# Output of a DFT surrogate (not calculations)

When InLa₂SbAs₂ in Cmc2₁ is calculated with ML-r2SCAN+rVV10, the bulk modulus K is 60 GPa. When V(O)× in Rb₆Pu₃Te₂O₁₉ in P3̄m1 (O-rich) is calculated with ML-DFT-r2SCAN, the defect formation enthalpy ΔHf is 1.65 eV. When the (001) surface of CaLa₄Ag₅ in P4/mmm is calculated with ML-DFT-r2SCAN, the electron work function is 2.77 eV. When Mn₃Be in Pm3̄m is calculated with ML-DFT-r2SCAN, the shear modulus of elasticity is 73 GPa. When LuAsO₃ in P2₁/m is calculated with ML-G0W0 with spin-orbit coupling, the predicted Eg is 4.79 eV. We ran ML-DFT-HSE06 on LiSr₂O₂Cl in R3̄m and found that its optical dielectric constant is 2.99. We ran ML-DFT-r2SCAN on the (001) surface of YCuGa2 in P4/nmm and found that its r2SCAN Ead(N₂) is -1.13 eV. We ran ML-DFT-HSE06 on the (101) surface of Ca₂Al₅F₁₉ in P1̄ (from the bulk band edges) and found that its E_vac − E_VBM is 11.20 eV. We ran ML-DFT-PBEsol on ZnScO in P-3 and found that its electrical resistivity at 300 K is 37.9 μΩ-cm. We ran ML-r2SCAN with HSE06's shift on glassy Zr₀.₅₄Al₀.₂₃B₀.₂₃O₁.₇₇ (remark: a learned potential made the glass; this method failed a lab check) and found that its predicted Tauc band gap is 5.32 eV. We ran ML-r2SCAN+rVV10 on glassy Si₀.₈₁Na₀.₁₉O₁.₇₁₅ (remark: a learned potential made the glass) and found that its Young modulus is 59 GPa. When Ru and Ga on each other's sites in Zn2GaCo6Ru3 in Pca21 (charge: 0) is calculated with ML-DFT-r2SCAN, the total energy change on exchanging the positions of two nearby atoms is -0.04 eV.